Rough figures, taken from calculations and perturbed at random

crystal & system & method & binding energy of the complex for Al$_{\mathrm{Si}}^{1-}$ + As$_{\mathrm{Si}}^{1+}$ → (Al$_{\mathrm{Si}}$-As$_{\mathrm{Si}}$)$^{0}$ (positive = bound) [eV] \\
\hline
4H-SiC & Al$_{\mathrm{Si}}$-As$_{\mathrm{Si}}$ associate & approximate HSE06 & 0.41 \\